Machine-learning estimates, not calculations

3C-silicon carbide, Mg_C–Hᵢ complex by ML-predicted HSE06 -> binding energy of the complex (neutral defects, > 0 is attractive) 3.08 eV
monoclinic hafnia, interstitial Fe (Feᵢ) diffusion, q = +1 by ML-predicted r²SCAN -> migration barrier 2.92 eV
C (carbon) (Fd-3m, no. 227), Au_C–V_C complex by estimated HSE06 -> binding energy of the complex (Fermi level at the conduction band minimum, > 0 is attractive) 5.46 eV
A-lanthana, K_La–V_O complex by ML-HSE06 (remark: shallow levels aren't counted) -> (+2/0) CTL above the VBM 0.93 eV
monoclinic zirconium dioxide, interstitial Ru (Ruᵢ) diffusion, q = +3 by ML-predicted r²SCAN -> migration barrier 3.06 eV
cuprite (cuprous oxide), substitutional B on the Cu site complexed with substitutional Y on the Cu site by ML-predicted HSE06 -> binding energy of the complex ((B_Cu-Y_Cu)⁺² formed from B_Cu⁺¹ + Y_Cu⁺¹, > 0 is attractive) 0.49 eV
wurtzite zinc(II) oxide (P6₃mc, no. 186), As_Zn–F_O complex by estimated HSE06 -> binding energy of the complex ((As_Zn-F_O)⁺² formed from As_Zn⁺¹ + F_O⁺¹, > 0 is attractive) -0.26 eV
wurtzite AlN (P63mc), Se on N's site next to a vacancy of N by ML-predicted HSE06 -> binding energy of the complex ((Se_N-V_N)⁺¹ formed from Se_N⁺¹ + V_N⁰, > 0 is attractive) 0.71 eV